{"formula": "NbRu(101)/B6O(0001) junction", "xc": "ML-r2SCAN+rVV10", "remark": "this method failed a lab check", "W_sep [J/m^2]": 4.47}
{"formula": "CdSnAs2(100)/SrTiN2(001) junction", "xc": "ML-r2SCAN+rVV10", "remark": "this method failed a lab check", "W_sep [J/m^2]": 0.74}
{"formula": "Nd2O2Te(103)/AgScSe2(10-12) junction", "xc": "ML-r2SCAN+rVV10", "remark": "this method failed a lab check", "W_sep [J/m^2]": 1.08}
{"formula": "LaPb3(111)/HfO2(011) [Pbca] junction", "xc": "ML-r2SCAN+rVV10", "remark": "this method failed a lab check", "W_sep [J/m^2]": 1.18}
{"formula": "Ca3AsN(100)/LaMg3(110) junction", "xc": "ML-r2SCAN+rVV10", "remark": "this method failed a lab check", "W_sep [J/m^2]": 1.18}
{"formula": "AuSn(10-11)/CaF2(111) junction", "xc": "ML-r2SCAN+rVV10", "remark": "this method failed a lab check", "W_sep [J/m^2]": 0.36}
{"formula": "Pn-3m SiC2N4(100) on P42/mnm MgF2(101)", "xc": "ML-r2SCAN+rVV10", "remark": "this method failed a lab check", "W_sep [J/m^2]": 1.03}
{"formula": "PbClF(001)/CuInSe2(110) junction", "xc": "ML-r2SCAN+rVV10", "remark": "this method failed a lab check", "W_sep [J/m^2]": 0.31}
{"formula": "Fm-3m CaF2(110) on F-43m BeS(110)", "xc": "ML-r2SCAN+rVV10", "remark": "this method failed a lab check", "W_sep [J/m^2]": 0.95}
{"formula": "I41/amd Sn(100) on Pmn21 AgCd2GaS4(010)", "xc": "ML-r2SCAN+rVV10", "remark": "this method failed a lab check", "W_sep [J/m^2]": 0.53}
{"formula": "TaO2(110)/La2SiO5(10-1) junction", "xc": "ML-r2SCAN+rVV10", "remark": "this method failed a lab check", "W_sep [J/m^2]": 1.37}
{"formula": "I4/mmm Nd2O2Te(101) on P4mm BaTiO3(100)", "xc": "ML-r2SCAN+rVV10", "remark": "this method failed a lab check", "W_sep [J/m^2]": 1.73}
{"formula": "TiSi(001)/Nb2AlC(10-10) junction, lattice match 3", "xc": "ML-r2SCAN+rVV10", "remark": "this method failed a lab check", "W_sep [J/m^2]": 2.30}
{"formula": "ZnSe(111)A/Ba2ZnSb2(011) junction", "xc": "ML-r2SCAN+rVV10", "remark": "this method failed a lab check", "W_sep [J/m^2]": 0.85}
{"formula": "BaZnOS(110)/Ni2Si(001) junction", "xc": "ML-r2SCAN+rVV10", "remark": "this method failed a lab check", "W_sep [J/m^2]": 2.10}
{"formula": "Ta2C(10-10)/SrO(100) junction", "xc": "ML-r2SCAN+rVV10", "remark": "this method failed a lab check", "W_sep [J/m^2]": 1.77}